At the ML-HSE06 level, EuVO2(SO3)2 in P-1 shows an estimated E_g of 1.18 eV.
At the ML-HSE06 level, Zn₃BeAl₈O₁₆ in P4̄m2 shows an estimated E_g of 6.34 eV.
According to an ML model of an optimally tuned hybrid with spin-orbit coupling, In3GaS3 in Cm has an estimated E_g of 0.92 eV.
At the ML-HSE06 level, Fr₂SeBr₆ in Fm3̄m shows an estimated E_g of 2.55 eV.
At the ML-HSE06 level, MgB₄Sb₂As₂S in Cm shows an estimated E_g of 1.46 eV.
According to ML-HSE06, Ca₃FeGaZr₂SiO₁₂ in I4̄2d has an estimated E_g of 4.35 eV.
According to ML-HSE06, Fe₂Sn₆Te₆S₅ in P1 has an estimated E_g of 0.16 eV.
According to ML-HSE06, HfNi₄Sb₂As₂Pd₅Se₄ in P1 has an estimated E_g of 0.00 eV.
At the ML-HSE06 level, Ti₈Mo₄S₇O₂₁ in P1̄ shows an estimated E_g of 1.04 eV.
According to ML-HSE06, GeIr2O5 in Pmc21 has an estimated E_g of 0.47 eV.
According to ML-HSE06, Rb₄CdPu₃O₁₂ in Im3̄m has an estimated E_g of 2.07 eV.
According to ML-HSE06, YNi5Zn7 in Imm2 has an estimated E_g of 0.00 eV.
According to ML-HSE06, Ti7Nb(SeO3)16 in P-1 has an estimated E_g of 1.11 eV.
According to ML-HSE06, Rb₃SnPS₇ in P1̄ has an estimated E_g of 3.15 eV.
At the ML-HSE06 level, MnCrTe₄ in P3̄m1 shows an estimated E_g of 0.00 eV.
According to ML-DD-r2SCANH with spin-orbit coupling, K₂CaSi₄O₁₀ in P1̄ has an estimated E_g of 9.02 eV.